Surrogate-model predictions

Q: What does surrogate r²SCAN+rVV10 give for a Re(0001) coating on olivine-structured BeAl₂O₄(101) (remark: this method failed a lab check: a work of adhesion's change between two substrates)?
A: The work of interfacial separation per unit area is 1.7 J m-2.

Q: What does surrogate r²SCAN+rVV10 give for a Th(110)/Mo₃Ga(110) stack?
A: The interface separation energy is 3.8 J m-2.

Q: What does surrogate r²SCAN+rVV10 give for a Hf₂S(0001)/TlF(100) stack (remark: this method failed a lab check: work of separation)?
A: The interface separation energy is 0.9 J m-2.

Task: estimate the surrogate r²SCAN+rVV10 result for an YB₂(101̄0)/BaSb₂O₆(101̄1) stack (remark: this method failed a lab check: work of separation).
Answer: interface separation energy 3.1 J m-2

Q: What does surrogate r²SCAN+rVV10 give for a SrTl(111)/hexagonal GaN(0001)B stack (remark: this method failed a lab check: work of separation)?
A: The interface separation energy is 2.6 J m-2.

Task: estimate the surrogate r²SCAN+rVV10 result for an AlB2-type YSi₂(101̄0)/LaH₂(110) stack.
Answer: interface separation energy 1.4 J m-2

Task: estimate the surrogate r²SCAN+rVV10 result for a Na(110)/1T'-MoTe₂(001) stack.
Answer: interface separation energy 0.8 J m-2

Task: estimate the surrogate r²SCAN+rVV10 result for a Ta₂C(011̄1)/Fe(100) stack.
Answer: interface separation energy 4 J m-2

Task: estimate the surrogate r²SCAN+rVV10 result for a NdSb(100)/Al(100) stack.
Answer: interface separation energy 1.2 J m-2

Task: estimate the surrogate r²SCAN+rVV10 result for an YCu₅(112̄1)/PaIr₃(100) stack.
Answer: interface separation energy 4.3 J m-2

Q: What does surrogate r²SCAN+rVV10 give for Hf(0001) on TiN(001) (rock salt structure) (remark: this method has passed no lab check, and failed one on pairs that react)?
A: The work of interfacial separation per unit area is 3.2 J m-2.

Q: What does surrogate r²SCAN+rVV10 give for F-43m InP(110) on Pmmn CrSBr(001)?
A: The interface separation energy is 0.2 J m-2.

Q: What does surrogate r²SCAN+rVV10 give for C2/m Hf2Te(100) on Fm-3m ZrO2(110) (remark: this method failed a lab check: work of separation)?
A: The interface separation energy is 1.5 J m-2.

Q: What does surrogate r²SCAN+rVV10 give for a K₃OI(100)/TiO₂(112) [I4₁/amd] stack?
A: The interface separation energy is 0.8 J m-2.

Task: estimate the surrogate r²SCAN+rVV10 result for Fd-3m LuIr2(110) on Pnma GdGaO3(100) (remark: this method failed a lab check: work of separation).
Answer: interface separation energy 2.7 J m-2

Task: estimate the surrogate r²SCAN+rVV10 result for Im-3m W(100) on P4/mcc NbTe4(100).
Answer: interface separation energy 2.6 J m-2

Q: What does surrogate r²SCAN+rVV10 give for R3c LiTaO3(11-20) on P42/mnm TiO2(100)?
A: The interface separation energy is 2.7 J m-2.

Task: estimate the surrogate r²SCAN+rVV10 result for a ZrW₂(110)/Cu₃TaSe₄(110) stack (remark: this method failed a lab check: work of separation).
Answer: interface separation energy 2.7 J m-2

Task: estimate the surrogate r²SCAN+rVV10 result for a VFeSb(110)/Cu₃NbSe₄(110) stack.
Answer: interface separation energy 1.6 J m-2

Task: estimate the surrogate r²SCAN+rVV10 result for a Ni₃Ge(100)/MoN(101̄0) stack.
Answer: interface separation energy 4.3 J m-2

Q: What does surrogate r²SCAN+rVV10 give for a ScAs(100)/TiW(100) [bcc (100)] stack?
A: The interface separation energy is 2.2 J m-2.

Q: What does surrogate r²SCAN+rVV10 give for a CuPN₂(101)/Cu₂CdSnTe₄(001) stack?
A: The interface separation energy is 1.5 J m-2.

Task: estimate the surrogate r²SCAN+rVV10 result for a TaGe₂(0001)/CdCl₂(0001) stack (remark: this method failed a lab check: work of separation).
Answer: interface separation energy 0.5 J m-2

Q: What does surrogate r²SCAN+rVV10 give for R-3m Bi2Te3(0001) on P-3m1 MgCl2(0001)?
A: The interface separation energy is 0.2 J m-2.

Task: estimate the surrogate r²SCAN+rVV10 result for a CuInSe₂(101)/RbLuO₂(0001) stack.
Answer: interface separation energy 0.4 J m-2

Task: estimate the surrogate r²SCAN+rVV10 result for Pm-3m TiRu(111) on Im-3m Nb(110).
Answer: interface separation energy 4.6 J m-2

Task: estimate the surrogate r²SCAN+rVV10 result for Im-3m Ta(110) on P42/nmc Nb4O5(101).
Answer: interface separation energy 3.2 J m-2

Task: estimate the surrogate r²SCAN+rVV10 result for a TaMoN(001)/Ge₄As₂Te₇(0001) stack (remark: this method failed a lab check: work of separation).
Answer: interface separation energy 0.9 J m-2

Task: estimate the surrogate r²SCAN+rVV10 result for a Li₂S(110)/Sr₃SiO(100) stack.
Answer: interface separation energy 0.6 J m-2

Task: estimate the surrogate r²SCAN+rVV10 result for an InBi(001)/LuPd(110) stack.
Answer: interface separation energy 1.4 J m-2

Task: estimate the surrogate r²SCAN+rVV10 result for a TiAl(101)/Mo₅Si₃(110) stack.
Answer: interface separation energy 3.9 J m-2

Q: What does surrogate r²SCAN+rVV10 give for a Ni(100)/ilmenite-type CaSnO₃(101̄4) stack (remark: this method failed a lab check: work of separation)?
A: The interface separation energy is 1.7 J m-2.